# A fitted model's guesses for real and hypothetical materials (not simulated directly)

[ML-r2SCAN] CoZnPt2 (P4/mmm, No. 123): plasma frequency = 6.27 eV